A fitted model's guesses for real and hypothetical materials:

ML-r2SCAN+rVV10 predicts that a Bi(0001)/Sr-terminated SrSnO3(010) stack (remark: this method failed a lab check) has an ideal work of separation (W_sep) of 0.4 J m⁻².
ML-r2SCAN+rVV10 gives an Os(0001)/SrSnO3(001) stack (remark: this method failed a lab check) an ideal work of separation (W_sep) of 2.3 J m⁻².
ML-r2SCAN+rVV10 gives Ag(001) on LiYF4(112) (scheelite structure) (remark: this method failed a lab check) an ideal work of separation (W_sep) of 0.4 J m⁻².
ML-r2SCAN+rVV10 predicts that an Al3Sc(111)/BeO(11−20) stack (remark: this method failed a lab check) has an ideal work of separation (W_sep) of 0.5 J m⁻².
ML-r2SCAN+rVV10 gives RuAl(110) on BiOCl(001) (matlockite structure) (remark: this method failed a lab check) an ideal work of separation (W_sep) of 0.5 J m⁻².
ML-r2SCAN+rVV10 predicts that CuPd(110) on BaO(001) (rock salt structure) (remark: this method failed a lab check) has an ideal work of separation (W_sep) of 1.1 J m⁻².
ML-r2SCAN+rVV10 predicts that a CoAl(110)/SrHfO3(001) stack (remark: this method failed a lab check) has an ideal work of separation (W_sep) of 1.5 J m⁻².
ML-r2SCAN+rVV10 gives a Ga(010)/ScPO4(100) stack (remark: this method failed a lab check) an ideal work of separation (W_sep) of 0.5 J m⁻².
ML-r2SCAN+rVV10 gives an Ir(001)/CaWO4(001) stack (remark: this method failed a lab check) an ideal work of separation (W_sep) of 1.0 J m⁻².
ML-r2SCAN+rVV10 predicts that Cu(001) on N-ended Ti3AlN(001) (antiperovskite structure) (remark: this method failed a lab check) has an ideal work of separation (W_sep) of 2.9 J m⁻².
ML-r2SCAN+rVV10 gives a Pt3Sn(111)/Sc2O3(110) stack (remark: this method failed a lab check) an ideal work of separation (W_sep) of 1.2 J m⁻².
ML-r2SCAN+rVV10 predicts that CuZn(110) on RuO2(110) (rutile structure) (remark: this method failed a lab check) has an ideal work of separation (W_sep) of 2.0 J m⁻².
ML-r2SCAN+rVV10 gives a Rh(001)/MgGa2O4(001) stack (remark: this method failed a lab check) an ideal work of separation (W_sep) of 1.3 J m⁻².
ML-r2SCAN+rVV10 gives a Rh(111)/NbC(001) stack (remark: this method failed a lab check) an ideal work of separation (W_sep) of 3.7 J m⁻².
ML-r2SCAN+rVV10 predicts that an Au(111)/Si-terminated La2SiO5(010) stack (remark: this method failed a lab check) has an ideal work of separation (W_sep) of 0.7 J m⁻².
ML-r2SCAN+rVV10 predicts that an In(101)/BaO-terminated BaSnO3(001) stack (remark: this method failed a lab check) has an ideal work of separation (W_sep) of 0.6 J m⁻².
ML-r2SCAN+rVV10 predicts that a Re(0001)/CaTiO3(001) stack (remark: this method failed a lab check) has an ideal work of separation (W_sep) of 1.5 J m⁻².
ML-r2SCAN+rVV10 predicts that an In(101)/LaGaO3(100) stack (remark: this method failed a lab check) has an ideal work of separation (W_sep) of 0.8 J m⁻².
ML-r2SCAN+rVV10 predicts that AgMg(110) on TaN(10−11) (ε-TaN structure) (remark: this method failed a lab check) has an ideal work of separation (W_sep) of 2.1 J m⁻².
ML-r2SCAN+rVV10 predicts that AgMg(110) on ScPO4(100) (zircon structure) (remark: this method failed a lab check) has an ideal work of separation (W_sep) of 0.7 J m⁻².
ML-r2SCAN+rVV10 gives a CuAu(101)/SrO(001) stack (remark: this method failed a lab check) an ideal work of separation (W_sep) of 0.9 J m⁻².
ML-r2SCAN+rVV10 gives Sn(100) on Ga-ended Ti2GaC(0001) (211 MAX structure) (remark: this method failed a lab check) an ideal work of separation (W_sep) of 1.5 J m⁻².
ML-r2SCAN+rVV10 gives CuAu(101) on Al-ended Nb2AlC(0001) (211 MAX structure) (remark: this method failed a lab check) an ideal work of separation (W_sep) of 3.3 J m⁻².
ML-r2SCAN+rVV10 predicts that a Ta(110)/TaN-terminated ε-TaN-structured TaN(0001) stack (remark: this method failed a lab check) has an ideal work of separation (W_sep) of 4.7 J m⁻².